1. PdAl2Ge (space group Cmcm), neutral Pd vacancy, Pd-rich: ML-r2SCAN defect formation energy 2.44 eV
2. Pd₂Al₃ (space group P-3m1, trigonal), V_Pd⁰ center, Pd-rich regime: ML-r2SCAN defect formation energy 2.74 eV
3. In₃BN₄ (space group Cm, monoclinic), V_N⁰ center, N-rich regime: ML-r2SCAN defect formation energy 0.10 eV
4. gallium(III) sulfide (space group P2₁/m, monoclinic), V_S⁰ center, S-rich regime: ML-r²SCAN+D4 defect formation energy 1.78 eV
5. CuAlSeO (space group I212121), neutral Al vacancy, Al-rich: ML-r2SCAN defect formation energy 4.91 eV
6. Sc₈Be₁₂B₃N₈ (space group P-3m1, trigonal), V_N⁰ center, N-rich regime: ML-r2SCAN defect formation energy 4.86 eV
7. Li6Tl3AgP4Se15 (space group C2/m), neutral P vacancy, P-rich: ML-r2SCAN defect formation energy 2.30 eV
8. Ti₅TaC₅O (space group C2/m, monoclinic), V_O⁰ center, O-rich regime: ML-r2SCAN defect formation energy 4.97 eV
9. LuNiN₂ (space group Pnma, orthorhombic), V_N⁰ center, N-rich regime: ML-r2SCAN defect formation energy 0.22 eV
10. manganese ditelluride (space group R3m, rhombohedral), V_Mn⁰ center, Mn-rich regime: ML-r²SCAN+rVV10 defect formation energy 2.10 eV
11. InWO₄ (space group Cmmm, orthorhombic), V_W⁰ center, W-rich regime: ML-r²SCAN+U defect formation energy 6.44 eV
12. SrO₃ (space group Aea2, orthorhombic), V_O⁰ center, O-rich regime: ML-r2SCAN defect formation energy 0.35 eV